Machine-learning estimates, not calculations

Q: What does estimated r2SCAN+rVV10 give for a rhombohedral CaSnO3(01-12)/tetragonal InPS4(100) stack?
A: The interfacial work of separation is 0.37 J/m^2.

Task: estimate the estimated r2SCAN+rVV10 result for an orthorhombic BaPd(111)/orthorhombic GeAsSe(001) stack (remark: this method failed a lab check: work of separation).
Answer: interfacial work of separation 0.91 J/m^2

Q: What does estimated r2SCAN+rVV10 give for a trigonal Ta2N(11-2-1)/tetragonal Cu2CdGeTe4(110) stack (remark: this method failed a lab check: work of separation)?
A: The interfacial work of separation is 1.89 J/m^2.

Q: What does estimated r2SCAN+rVV10 give for a cubic HfRu(111)/hexagonal YSi2(11-20) stack?
A: The interfacial work of separation is 3.9 J/m^2.

Task: estimate the estimated r2SCAN+rVV10 result for a cubic ScNi2(100)/tetragonal Hf2Si(001) stack.
Answer: interfacial work of separation 4.32 J/m^2

Task: estimate the estimated r2SCAN+rVV10 result for a tetragonal In(101)/tetragonal TaNi2(112) stack.
Answer: interfacial work of separation 2.91 J/m^2

Q: What does estimated r2SCAN+rVV10 give for a cubic TiCoSb(110)/cubic LiZnN(110) stack?
A: The interfacial work of separation is 2.11 J/m^2.

Q: What does estimated r2SCAN+rVV10 give for a tetragonal Pt2Si(112)/orthorhombic NdRhO3(100) stack (remark: this method failed a lab check: work of separation)?
A: The interfacial work of separation is 2.16 J/m^2.

Q: What does estimated r2SCAN+rVV10 give for a monoclinic CuAl(11-2)/cubic NbRuSb(110) stack (remark: this method failed a lab check: work of separation)?
A: The interfacial work of separation is 2.81 J/m^2.

Q: What does estimated r2SCAN+rVV10 give for Au(001) on MoC(10−10) (remark: this method has passed no lab check, and failed one on pairs that react)?
A: The interfacial work of separation is 2.76 J/m^2.

Q: What does estimated r2SCAN+rVV10 give for an orthorhombic MgSiN2(010)/orthorhombic LaAsTe(001) stack?
A: The interfacial work of separation is 0.93 J/m^2.

Task: estimate the estimated r2SCAN+rVV10 result for a cubic ZrRu(110)/trigonal CaMg2Sb2(0001) stack (remark: this method failed a lab check: work of separation).
Answer: interfacial work of separation 1.73 J/m^2